Estimated by a model fitted to DFT

Compound  Theory  Remark  W$_{sep}$ [J/m^2]
NdB$_6$(111) (Pm$\bar{3}$m)/PrOI(001) (P4/nmm)  estimated r²SCAN+rVV10  this method failed a lab check: work of separation  0.29
Ibam SiSe2(010) on P4/nmm LaOCl(001)  estimated r²SCAN+rVV10  -  0.38
Cr(100) (Im$\bar{3}$m)/VP(10$\bar{1}$0) (P6$_3$/mmc)  estimated r²SCAN+rVV10  -  3.51
Ta$_2$Te$_3$(20$\bar{1}$) (C2/m)/Pd$_7$Se$_4$(100) (P2$_1$2$_1$2)  estimated r²SCAN+rVV10  -  1.04
Os(0001) on SiO2(001) (α-cristobalite structure)  estimated r²SCAN+rVV10  this method failed a lab check: a work of adhesion's change between two substrates  2.03
C2/m Ca3V2O8(201) on R-3m Sr3P2O8(01-15)  estimated r²SCAN+rVV10  -  1.73
Re(0001) bonded to anti-rutile-structured Ti$_2$N(110)  estimated r²SCAN+rVV10  this method has passed no lab check, and failed one on pairs that react  3.8
Ce(111) bonded to Mo-terminated cubic perovskite-structured SrMoO$_3$(001)  estimated r²SCAN+rVV10  this method has passed no lab check, and failed one on pairs that react  2.9
Ag(100) (Fm$\bar{3}$m)/ScAl$_3$(110) (Pm$\bar{3}$m)  estimated r²SCAN+rVV10  -  2.28
P42/mnm TaO2(100) on P-62m Pd2Si(0001)  estimated r²SCAN+rVV10  -  1.28
BN(110) (F$\bar{4}$3m)/RbHoO$_2$(10$\bar{1}$4) (R$\bar{3}$m)  estimated r²SCAN+rVV10  -  0.98
Rh(111) bonded to Ga-terminated 211 MAX-structured Ti$_2$GaC(0001)  estimated r²SCAN+rVV10  this method has passed no lab check, and failed one on pairs that react  4.48
Al(001) bonded to TiO$_2$(101) (rutile type)  estimated r²SCAN+rVV10  this method failed a lab check: a work of adhesion's change between two substrates  1.36
ZrMo$_2$(111) (Fd$\bar{3}$m)/Zr$_2$Ni(110) (I4/mcm)  estimated r²SCAN+rVV10  -  5.38
TiTc(110) (Pm$\bar{3}$m)/LiGa(110) (Fd$\bar{3}$m)  estimated r²SCAN+rVV10  -  3.28
Ni$_3$Ge(111) (Pm$\bar{3}$m)/Sb(01$\bar{1}$5) (R$\bar{3}$m)  estimated r²SCAN+rVV10  -  1.81
Sr$_2$TiO$_4$(001) (I4/mmm)/BaZrO$_3$(100) (Pm$\bar{3}$m)  estimated r²SCAN+rVV10  -  1.15
Ir(111) (Fm$\bar{3}$m)/InPS$_4$(100) (I$\bar{4}$)  estimated r²SCAN+rVV10  this method failed a lab check: work of separation  1.78
WB(112) (I4$_1$/amd)/SnO(001) (P4/nmm)  estimated r²SCAN+rVV10  this method failed a lab check: work of separation  1.19
GdGaO$_3$(100) (Pnma)/ZnTiO$_3$(10$\bar{1}$4) (R$\bar{3}$)  estimated r²SCAN+rVV10  -  2.26
ThSe(100) (Fm$\bar{3}$m)/PbZrO$_3$(001) (Pbam)  estimated r²SCAN+rVV10  this method failed a lab check: work of separation  1.79
Li(110) (Im$\bar{3}$m)/Rb$_2$TeCl$_6$(100) (Fm$\bar{3}$m)  estimated r²SCAN+rVV10  this method failed a lab check: work of separation  1.24
P63/mmc Be(0001) on I4/mmm Ba2ZnN2(110)  estimated r²SCAN+rVV10  this method failed a lab check: work of separation  0.96
P63/mmc Tc(0001) on Pm-3m Ni3Ge(100)  estimated r²SCAN+rVV10  -  5.28
Ta(100) (Im$\bar{3}$m)/Rh(111) (Fm$\bar{3}$m)  estimated r²SCAN+rVV10  -  5.67
Pm-3m TmIn3(110) on Cmcm ScGe(010)  estimated r²SCAN+rVV10  -  1.61
MgGeAs$_2$(001) (I$\bar{4}$2d)/In$_4$Se$_3$(010) (Pnnm)  estimated r²SCAN+rVV10  -  0.49
Mo(110) bonded to wolframite-structured MgWO$_4$($\bar{1}$11)  estimated r²SCAN+rVV10  this method failed a lab check: a work of adhesion's change between two substrates  1.77
RuO$_2$(100) (P4$_2$/mnm)/Ta(110) (Im$\bar{3}$m)  estimated r²SCAN+rVV10  -  5.36
ScS(100) (Fm$\bar{3}$m)/VH$_2$(111) (Fm$\bar{3}$m)  estimated r²SCAN+rVV10  -  1.14
CuAu(101) on SrVO3(110) (cubic perovskite structure)  estimated r²SCAN+rVV10  this method has passed no lab check, and failed one on pairs that react  0.87
P63/mmc Zr(10-10) on Cmcm LaRh(001)  estimated r²SCAN+rVV10  -  2.78